Rough figures, taken from calculations and perturbed at random

monoclinic HfO2 (space group P21/c), complex of Y on the Hf sublattice and Y substituting for Hf at nearest-neighbour separation | approximate HSE06 | fixed-charge binding energy (q = -2) -0.18 eV
m-ZrO2, N at an O site | approximate HSE06 | distance of the +2/-1 level below the conduction band 3.2 eV
4H-SiC, gallium in place of one silicon atom paired with magnesium on the silicon site | approximate HSE06 (remark: at or just beyond a band edge in HSE06) | +1/0 ionization level above the VBM -0.09 eV
Ga2O3, Pd atom at an interstitial site, q = 0, β-phase | approximate r2SCAN | migration barrier (along [0 1 0]) 0.13 eV